Formula & Space group & Case & Theory & Workfunction [eV] \\
\hline
Ru3IrO & Cmcm & (130) surface & ML-r2SCAN+rVV10 & 5.00 \\